Estimates for ideal, clean interfaces

surrogate r2SCAN+rVV10 run on tetragonal FePt(001)/hexagonal Pr(0001) finished: work of separation = 3.96 J/m²